Estimates from a network trained on simulations for known or invented materials (not calculations):

Q: What does ML-r²SCAN give for monoclinic Ga6 Sn2 Zn1 (space group No. 12)?
A: The bulk resistivity at room temperature is 22.8 μΩ·cm.

Q: What does ML-PBEsol + spin-orbit coupling give for cubic Ca1 Fe1 Hf1 (space group No. 216)?
A: The bulk resistivity at room temperature is 53 μΩ·cm.

Q: What does ML-PBEsol + spin-orbit coupling give for orthorhombic B4 Ta3 (space group No. 71)?
A: The bulk resistivity at room temperature is 9.9 μΩ·cm.

Q: What does ML-r²SCAN give for hexagonal B6 Nb2 Ti1 (space group No. 191)?
A: The bulk resistivity at room temperature is 8.9 μΩ·cm.

Task: estimate the ML-r²SCAN result for tetragonal As1 Bi1 Pd3 Rh3 (space group No. 83).
Answer: bulk resistivity at room temperature 38.4 μΩ·cm

Task: estimate the ML-r²SCAN result for VB4 (space group P4/mbm).
Answer: bulk resistivity at room temperature 24.5 μΩ·cm

Q: What does ML-r²SCAN give for tetragonal Co4 Fe1 Ni7 (space group No. 123)?
A: The bulk resistivity at room temperature is 2.73 μΩ·cm.

Task: estimate the ML-PBEsol result for Sr2GaSb7 (space group P4mm).
Answer: bulk resistivity at room temperature 46.2 μΩ·cm

Q: What does ML-r²SCAN give for orthorhombic B7 Gd3 Re1 (space group No. 63)?
A: The bulk resistivity at room temperature is 105 μΩ·cm.

Q: What does ML-r²SCAN give for monoclinic Bi16 Cu8 Ga4 Ge1 Ti3 (space group No. 6)?
A: The bulk resistivity at room temperature is 62 μΩ·cm.

Q: What does ML-r²SCAN give for Pd5C2 (space group C2/c)?
A: The bulk resistivity at room temperature is 40.5 μΩ·cm.

Task: estimate the ML-r²SCAN result for monoclinic Cu2 Hf1 Mg1 (space group No. 6).
Answer: bulk resistivity at room temperature 25.1 μΩ·cm

Q: What does ML-r²SCAN give for hexagonal Ce2 H2 S1 (space group No. 194)?
A: The bulk resistivity at room temperature is 41.6 μΩ·cm.

Task: estimate the ML-PBEsol result for cubic Ge1 V7 (space group No. 229).
Answer: bulk resistivity at room temperature 68 μΩ·cm

Q: What does ML-r²SCAN give for W2AlC (space group P63/mmc)?
A: The bulk resistivity at room temperature is 24.2 μΩ·cm.

Q: What does ML-r²SCAN give for V8Cr4GeAu3 (space group Pmm2)?
A: The bulk resistivity at room temperature is 88 μΩ·cm.

Q: What does ML-r²SCAN give for cubic Au1 Hf3 N1 (space group No. 221)?
A: The bulk resistivity at room temperature is 35.5 μΩ·cm.

Q: What does ML-r²SCAN give for Sc3Co6In2 (space group Im-3m)?
A: The bulk resistivity at room temperature is 77 μΩ·cm.

Task: estimate the ML-r²SCAN result for rhombohedral La3 N1 (space group No. 167).
Answer: bulk resistivity at room temperature 149 μΩ·cm

Q: What does ML-r²SCAN give for Sr2Al (space group Pnma)?
A: The bulk resistivity at room temperature is 116 μΩ·cm.

Q: What does ML-r²SCAN give for orthorhombic Ge7 Sc3 (space group No. 65)?
A: The bulk resistivity at room temperature is 30.1 μΩ·cm.

Q: What does ML-PBEsol + spin-orbit coupling give for tetragonal Hf1 Pt2 Sn1 (space group No. 123)?
A: The bulk resistivity at room temperature is 31.9 μΩ·cm.

Q: What does ML-PBEsol + spin-orbit coupling give for orthorhombic Cu1 Mg1 Sn2 (space group No. 40)?
A: The bulk resistivity at room temperature is 17.3 μΩ·cm.

Q: What does ML-r²SCAN give for orthorhombic Co7 Ni3 (space group No. 38)?
A: The bulk resistivity at room temperature is 2.84 μΩ·cm.